# Machine-learning estimates for real and hypothetical materials (not calculations)

[ML-GGA-PBEsol] Fe₂₄Pt₅ in I-43m: bulk modulus = 204 GPa